Machine-learning estimates, not calculations

Calculations on the Fd3̄m SrPd₂(111)/Fm3̄m Rh₂P(110) interface with ML-r2SCAN+rVV10 yield a work per unit area to separate the interface into two free surfaces of 2.21 J m-2.

Calculations on a K(110)/Ni₂Si(210) stack with ML-r2SCAN+rVV10 (remark: this method has passed no lab check, and failed one on pairs that react) yield a reversible work per unit area to separate the interface into two free surfaces of 1.25 J m-2.

With ML-r2SCAN+rVV10, we obtain for Pm-3m HoHg(100) on I-4 ZnGa2Se4(001) (remark: this method failed a lab check: work of separation) a work per unit area to separate the interface into two free surfaces of 3.02 J m-2.

Calculations on R-3m Y2C(10-14) on Pm-3n Nb3Pt(100) with ML-r2SCAN+rVV10 yield a work per unit area to separate the interface into two free surfaces of 3.03 J m-2.

With ML-r2SCAN+rVV10, we obtain for the Fm3̄m Rh(110)/Cmcm HfSi₂(021) interface a work per unit area to separate the interface into two free surfaces of 4.91 J m-2.

With ML-r2SCAN+rVV10, we obtain for the I4₁md NbP(101)/Pm3̄m ThRh₃(110) interface a work per unit area to separate the interface into two free surfaces of 4.51 J m-2.

With ML-r2SCAN+rVV10, we obtain for P-3m1 Ag2F(10-10) on Pm-3m BaZrO3(110) (remark: this method failed a lab check: work of separation) a work per unit area to separate the interface into two free surfaces of 1.54 J m-2.

Calculations on the Fm3̄m TbAs(100)/P6/mmm ThNi₂(101̄1) interface with ML-r2SCAN+rVV10 yield a work per unit area to separate the interface into two free surfaces of 2.01 J m-2.